Surrogate-model predictions for real and hypothetical materials (not simulated directly).

Calculations on the (0001) surface of Sr5Ca3Te8 [R-3m] (from the bulk band edges) with ML-HSE06 yield an ionisation energy of 4.34 eV. Calculations on a (001) slab of orthorhombic SnCrF₅ (tin chromium fluoride) [P2₁2₁2₁, orthorhombic] (from the bulk band edges) with ML-HSE06 yield an ionisation energy of 7.26 eV. With ML-HSE06, we obtain for a (011) slab of orthorhombic SrSc₃O₅(OH) [P2₁2₁2, orthorhombic] (from the bulk band edges) an ionisation energy of 6.60 eV. With ML-HSE06, we obtain for a (101) slab of tetragonal FrErO₂ (francium erbium oxide) [I4₁/amd, tetragonal] (from the bulk band edges) (remark: 4f levels left out) an ionisation energy of 3.92 eV. With ML-r2SCAN+rVV10, we obtain for the (130) surface of Te3N4 [Fdd2] (from the bulk band edges) an ionisation energy of 5.10 eV. Calculations on a (10-13) slab of trigonal Sr₂ZnCoO₂S₂ [P3m1, trigonal] (from the bulk band edges) with ML-r2SCAN yield an ionisation energy of 4.62 eV. Calculations on a (010) slab of monoclinic NaAlSiO₄ [P2₁/m, monoclinic] (from the bulk band edges) with ML-r2SCAN yield an ionisation energy of 6.78 eV. Calculations on a (311) slab of monoclinic CaInTaO₅ (calcium indium tantalum oxide) [C2/c, monoclinic] (from the bulk band edges) with ML-HSE06 yield an ionisation energy of 7.89 eV. Calculations on the (010) surface of C7Ba6BiNaO3S2 [P212121] (from the bulk band edges) with ML-HSE06 yield an ionisation energy of 3.35 eV. With ML-HSE06, we obtain for a (100) slab of orthorhombic Zn₂NiO₃ (zinc nickel oxide) [Imm2, orthorhombic] (from the bulk band edges) an ionisation energy of 6.42 eV. With ML-r2SCAN, we obtain for a (311) slab of monoclinic Li₂PbO₂ (lithium lead oxide) [C2/c, monoclinic] (from the bulk band edges) an ionisation energy of 4.65 eV. Calculations on a (001) slab of orthorhombic SnO₂ (tin oxide) [Pnnm, orthorhombic] (from the bulk band edges) with ML-r2SCAN yield an ionisation energy of 7.88 eV. With ML-r2SCAN, we obtain for a (210) slab of orthorhombic Bi₂O₃ (bismuth oxide) [Pbcn, orthorhombic] (from the bulk band edges) an ionisation energy of 5.38 eV. Calculations on a (100) slab of orthorhombic CsGaCl₄ (cesium gallium chloride) [Pnma, orthorhombic] (from the bulk band edges) with ML-r2SCAN+rVV10 yield an ionisation energy of 7.47 eV. Calculations on a (1-11) slab of triclinic Ta₄Zn₃In₃Co₃Cu₂O₂₃ [P-1, triclinic] (from the bulk band edges) with ML-HSE06 yield an ionisation energy of 6.69 eV. Calculations on a (001) slab of monoclinic BaYCuSe₃ (barium yttrium copper selenide) [P2₁/m, monoclinic] (from the bulk band edges) with ML-r2SCAN+rVV10 yield an ionisation energy of 4.55 eV. With ML-r2SCAN, we obtain for a (102) slab of triclinic Tl₂MoO₆ (thallium molybdenum oxide) [P-1, triclinic] (from the bulk band edges) an ionisation energy of 7.35 eV. Calculations on a (101) slab of tetragonal SrPb₄Se₅ (strontium lead selenide) [P4/mmm, tetragonal] (from the bulk band edges) with ML-HSE06 yield an ionisation energy of 4.56 eV. Calculations on a (100) slab of Tutton salt Rb₂Cu(SO₄)₂·6H₂O (from the bulk band edges) with ML-r2SCAN yield an ionisation energy of 5.70 eV. Calculations on a (21-30) slab of hexagonal AlN (aluminum nitride) [P6₃mc, hexagonal] (from the bulk band edges) with ML-HSE06 yield an ionisation energy of 6.65 eV. With ML-r2SCAN+rVV10, we obtain for a (100) slab of tetragonal BaCdBiF (barium cadmium bismuth fluoride) [P4/nmm, tetragonal] (from the bulk band edges) an ionisation energy of 3.32 eV. With ML-HSE06, we obtain for a (20-1) slab of monoclinic Li₄Sn₃Se₈ (lithium tin selenide) [C2/m, monoclinic] (from the bulk band edges) an ionisation energy of 5.94 eV. With ML-HSE06, we obtain for a (010) slab of monoclinic FePtSb₆ (iron platinum antimonide) [C2/m, monoclinic] (from the bulk band edges) an ionisation energy of 4.66 eV. Calculations on a (110) slab of cubic KGe (potassium germanide) [P-43n, cubic] (from the bulk band edges) with ML-r2SCAN yield an ionisation energy of 2.53 eV. Calculations on a (010) slab of monoclinic C₂H₅LiS [P2₁/c, monoclinic] (from the bulk band edges) with ML-r2SCAN+rVV10 yield an ionisation energy of 4.93 eV. Calculations on a (331) slab of cubic Cs₂MnF₆ (cesium manganese fluoride) [Fm-3m, cubic] (from the bulk band edges) with ML-r2SCAN+U yield an ionisation energy of 8.39 eV. Calculations on the (010) surface of Rb2H7P3O9 [P-1] (from the bulk band edges) with ML-HSE06 yield an ionisation energy of 7.84 eV. With ML-HSE06, we obtain for a (001) slab of tetragonal Zn₂OS [I-42d, tetragonal] (from the bulk band edges) an ionisation energy of 6.18 eV. Calculations on a (100) slab of monoclinic Sr₂Mg₉GeO₁₃ [C2/m, monoclinic] (from the bulk band edges) with ML-r2SCAN yield an ionisation energy of 4.62 eV. With ML-r2SCAN, we obtain for a (2-1-13) slab of rhombohedral YTlO₃ (yttrium thallium oxide) [R-3, rhombohedral] (from the bulk band edges) an ionisation energy of 6.41 eV. With ML-r2SCAN, we obtain for a (100) slab of orthorhombic Si₃O₃N₂ [Cmcm, orthorhombic] (from the bulk band edges) an ionisation energy of 7.92 eV. Calculations on the (010) surface of Rb3ReO5 [P21/c] (from the bulk band edges) with ML-HSE06 yield an ionisation energy of 4.92 eV.